Surrogate-model predictions

ML-r²SCAN+rVV10 gives Ce(111) on an Al-terminated Ta2AlC(0001) substrate (remark: this method has passed no lab check, and failed one on pairs that react) a work of separation of 2.8 J/m². ML-r²SCAN+rVV10 gives PdHg(110) deposited on NaCl(100) (remark: this method failed a lab check: work of separation) a work of separation of 0.3 J/m². ML-r²SCAN+rVV10 predicts that Pnma Ir2Si(100) on Pm-3m SrTl(110) has a work of separation of 2.94 J/m². ML-r²SCAN+rVV10 gives Al3Sc(111) on a MoSi2(110) substrate (remark: this method has passed no lab check, and failed one on pairs that react) a work of separation of 2.79 J/m². ML-r²SCAN+rVV10 gives Re(10-10) deposited on SrGa4(103) a work of separation of 2.93 J/m². ML-r²SCAN+rVV10 gives NiB(010) deposited on Ti3Ge(110) a work of separation of 3.37 J/m². ML-r²SCAN+rVV10 predicts that InSb(111)A deposited on Na2S(111) has a work of separation of 0.7 J/m². ML-r²SCAN+rVV10 gives YNi2(111) deposited on Bi2Te3(0001) (remark: this method failed a lab check: work of separation) a work of separation of 1.86 J/m². ML-r²SCAN+rVV10 gives HfMo2(100) deposited on Zr2Si(101) a work of separation of 4.48 J/m². ML-r²SCAN+rVV10 gives tetragonal MoO2(001) deposited on hexagonal CdS(11-20) (remark: this method failed a lab check: work of separation) a work of separation of 1 J/m². ML-r²SCAN+rVV10 predicts that PtIn2(111) deposited on In(101) has a work of separation of 1.26 J/m². ML-r²SCAN+rVV10 predicts that Sc(0001) on a β-silicon nitride-structured Si3N4(10−10) substrate (remark: this method failed its lab check) has a work of separation of 3.1 J/m².